1. ZnMnSi2O6 (space group P21/c), W on Mn's site: ML-r2SCAN with HSE06 band edges (remark: further charges may be stable) (−/0) level relative to the valence band maximum 4.08 eV
2. Ac₃LaTe₆ (space group P2/m, No. 10): ML-r2SCAN ΔHf -1.88 eV per atom
3. Ga₀.₇₅Y₀.₁₅La₀.₁OxNy glass (N/(N+O) = 0.28): ML-r2SCAN (remark: a learned potential made the glass) energy of formation per atom -2.11 eV per atom
4. MoSi₂(110)/ML MoTe₂: ML-r2SCAN+rVV10 with HSE06 band edges (remark: this method failed a lab check) electron barrier height 0.51 eV
5. Ba₄ZnO (space group Cmcm, No. 63): ML-r2SCAN modulus of rigidity 6.7 GPa
6. interface of Ga₀.₅₆₂₅Al₀.₄₃₇₅Sb with GaSb₀.₄₃₇₅As₀.₅₆₂₅ grown on InP(001): ML-HSE06 + SOC (remark: this method failed a lab check) valence-band edge of Al₀.₄₃₇₅Ga₀.₅₆₂₅Sb above that of GaAs₀.₅₆₂₅Sb₀.₄₃₇₅ 0.30 eV
7. Pt (space group Fm-3m), dilute Fe solute: ML-r2SCAN dissolution energy from the elemental solute -1.36 eV
8. Hf₅ZrC₆ (space group C2/m, No. 12), neutral C vacancy, under carbon-rich conditions: ML-r2SCAN formation enthalpy 1.24 eV
9. HfIrS₄ (space group P2/m, No. 10): ML-r2SCAN+rVV10 estimated band gap 0.00 eV
10. Ba₄MnTiO₈ (space group Cmmm, No. 65), neutral O vacancy, under oxygen-rich conditions: ML-r2SCAN+U formation enthalpy 3.07 eV
11. interface of GaAs with AlP₀.₁₂₅As₀.₈₇₅ grown on Ge(110): ML-HSE06 + SOC (remark: this method failed a lab check) conduction-band edge of AlAs₀.₈₇₅P₀.₁₂₅ above that of GaAs 0.04 eV
12. Rb2Bi2Ga2O7 (space group P-3m1), Rb vacancy: ML-HSE06 (remark: further charges may be stable) (0/+) level relative to the valence band maximum 0.21 eV
13. TiAlN₂(001) [rock salt (100)] contact on hexagonal BN(0001), coincidence cell 2: ML-r2SCAN+rVV10 with HSE06 band edges (remark: this method failed a lab check) electron barrier height 0.75 eV
14. GaSb(100) with a NaI(110) overlayer, coincidence cell 2: ML-r2SCAN+rVV10 with HSE06 band edges valence-band edge of NaI above that of GaSb -2.46 eV
15. TaNbMnB₄ (space group Imm2, No. 44): ML-r2SCAN ωp 3.86 eV
16. BaPdAuGa₂ (space group P4/nmm, No. 129): ML-r2SCAN ωp 4.37 eV
17. Li₅Nb₆O₁₈ (space group P1, No. 1): ML-r2SCAN estimated band gap 1.16 eV
18. Td-WTe₂/ML MoSi₂N₄: ML-r2SCAN+rVV10 work of adhesion W_adh for rigid separation 0.26 J/m^2
19. Rb₆VF₁₂ (space group R-3, No. 148): ML-HSE06 estimated band gap 1.55 eV
20. Hf₃ZrSiC₂S (space group P-3m1, No. 164): ML-r2SCAN ΔHf -1.16 eV per atom
21. Cu₂TiIr₉ (space group P4/mmm, No. 123): ML-r2SCAN ωp 5.01 eV
22. Sr₂Ag₅F₅ (space group P6₃/m, No. 176): ML-r2SCAN ωp 3.17 eV
23. V₂AlC deposited on CdTe(110): ML-r2SCAN with HSE06 band edges (remark: this method failed a lab check) electron barrier height -0.06 eV
24. YSbS₃ (space group P2₁/c, No. 14): ML-r2SCAN+rVV10 estimated band gap 1.64 eV